Crystal	Space group	Theory	Reciprocal dispersive power
P12H9BrF2O2S	P-1	ML-r2SCAN+rVV10 shifted to the HSE06 gap	14.8